ML-HSE06 with spin–orbit coupling predicts that the AlxGa1−xAs (x = 0.8125)/InxAl1−xP (x = 0.625) heterojunction on GaSb(001) (remark: this method failed a lab check) has a VBO (Al0.8125Ga0.1875As relative to In0.625Al0.375P) of 0.22 eV.

ML-r2SCAN+rVV10 gives the monoclinic RuLa2N3(31-2) surface [C2/c] a work function of 3.03 eV.

ML-DFT-HSE06 gives cubic Gd2Ge2O7 [Fd-3m] a predicted band gap of 4.94 eV.

ML-DFT-r2SCAN predicts that the a-Al2O3/Sr3Ti interface (remark: a learned potential made the glass; this method failed a lab check) has an effective work function (EWF) of 3.29 eV.

ML-r2SCAN+rVV10 with HSE06 band edges predicts that orthorhombic InGaN2(110) [wurtzite (10-10)] with a tetragonal TiH2(101) overlayer (remark: this method failed a lab check) has an electron barrier height of -0.27 eV.

ML-DFT-r2SCAN gives the Zr2Rh/Ga2AsP(001) interface an interface energy of -0.50 J/m^2.

ML-r2SCAN+rVV10 gives orthorhombic Sr2Ga2O5 [Cmmm] a predicted band gap of 2.26 eV.

ML-DFT-HSE06 predicts that monoclinic Pd5Sr2Ba3Se10 [C2/m] has a predicted band gap of 1.15 eV.

ML-r2SCAN+rVV10 with HSE06 band edges gives the V_Se defect in monoclinic ordered MoSe0.5S1.5 [Pm] (remark: further charges may be stable) a (0/-) level relative to the valence band maximum of 0.84 eV.

ML-r2SCAN+rVV10 with HSE06 band edges predicts that R-3m Sr2NI(0001) on R-3m NiBr2(0001) has a VBO (Sr2NI relative to NiBr2) of 1.02 eV.

ML-r2SCAN+rVV10 predicts that a Cu(001)/SrMoO4(112) (scheelite type) stack (remark: this method failed a lab check) has a W_sep of 0.78 J/m^2.

ML-DFT-HSE06 predicts that rhombohedral AgTaB2O6 [R-3] has a predicted band gap of 4.36 eV.

ML-DFT-HSE06 predicts that trigonal Mg2CaSr3Ba2Ge4O16 [P3m1] has a predicted band gap of 5.31 eV.

ML-DFT-r2SCAN gives Ti solute in Rh at 600 K a Gibbs energy of GB segregation of -0.16 eV.

ML-DD-RSH-CAM predicts that the V_Ag defect in tetragonal Ga3AgAs2Te2 [P-4m2] (remark: further charges may be stable) has a (0/-) level relative to the valence band maximum of 0.04 eV.

ML-HSE06 with spin–orbit coupling predicts that the InxGa1−xSb (x = 0.25)/Al0.6875Ga0.3125As0.6875Sb0.3125 heterojunction on GaSb(001) (remark: this method failed a lab check) has a VBO (In0.25Ga0.75Sb relative to Al0.6875Ga0.3125As0.6875Sb0.3125) of 0.53 eV.

ML-DFT-r2SCAN gives the tetragonal AuCoBaP(103) surface [P4/nmm] a H2O adsorption energy (r2SCAN) of -0.75 eV.

ML-DFT-r2SCAN gives amorphous Ir66Bi34 oxide (remark: a learned potential made the glass) a dielectric constant κ (static) of 19.4.

ML-r2SCAN with HSE06's shift gives a-LaSrMgON (20.6 at.% La, 16 at.% Sr, 9.2 at.% Mg, 50.4 at.% O and 3.8 at.% N) (remark: a learned potential made the glass; this method failed a lab check) a predicted optical gap E_opt from Tauc extrapolation of 3.32 eV.

ML-DFT-r2SCAN predicts that the amorphous SiO2/HfO2 interface modified by an oxide layer of 75 at.% Nd and 25 at.% Ga on a cation basis (remark: a learned potential made the glass; this method failed a lab check; the HfO2 is largely crystalline) has a shift in threshold voltage of -0.461 V.

ML-DFT-HSE06 predicts that hexagonal Sc2LaSiH3O8 [P63] has a predicted band gap of 6.18 eV.

ML-HSE06 with spin–orbit coupling gives the Cd0.5625Mg0.4375Se0.6875Te0.3125/MgSe heterojunction on GaSb(110) (remark: this method failed a lab check) a CBO (MgSe relative to Cd0.5625Mg0.4375Se0.6875Te0.3125) of 0.48 eV.

ML-r2SCAN+rVV10 predicts that Ta2I3Te5 (2L) (remark: this method failed a lab check) has a work of separation W_sep of 0.275 J/m^2.

ML-DFT-HSE06 predicts that monoclinic MnHoB5O10 [P21/c] (remark: 4f levels left out) has a predicted band gap of 5.79 eV.

ML-DFT-r2SCAN gives Mo and K on each other's sites in K3MoO5 [P-3m1] (charge: 0) an E_f (close antisite pair) of 5.33 eV.

ML-DFT-r2SCAN gives cubic V2C [Fd-3m] a direction-averaged coefficient of linear thermal expansion (CLTE) at 300 K of 4.2 ppm/°C.

ML-HSE06 with spin–orbit coupling predicts that the AlxGa1−xAs (x = 0.5)/MgS1−xTex (x = 0.0625) heterojunction on AlAs0.5P0.5(001) (remark: this method failed a lab check) has a CBO (MgS0.9375Te0.0625 relative to Al0.5Ga0.5As) of -0.01 eV.

ML-r2SCAN and r2SCAN+rVV10 predicts that monoclinic HgCu2SiSeS3 [Cm] has a static dielectric constant ε_0 of 13.8.

ML-r2SCAN+rVV10 predicts that the La2SiBr2 bilayer (space group No. 166) (remark: this method failed a lab check) has a work of separation W_sep of 0.203 J/m^2.

ML-r2SCAN and r2SCAN+rVV10 gives trigonal Ca3Te2S [P-3m1] an ion-clamped dielectric constant of 5.54.

ML-r2SCAN+U+rVV10 and PBEsol+U gives monoclinic MgBr2·2H2O [C2/m] a static dielectric constant ε_0 of 6.35.

ML-r2SCAN+rVV10 with HSE06 band edges gives cubic BaO(100) grown on TiO2(101) [P42/mnm] a VBO (BaO relative to TiO2) of 2.11 eV.